Compound & Functional & Remark & E_form [eV per atom] \\
\hline
a-HfCaB (atomic ratio Hf:Ca:B = 15:10:75) & ML-r2SCAN meta-GGA & a learned potential made the glass & -0.34 \\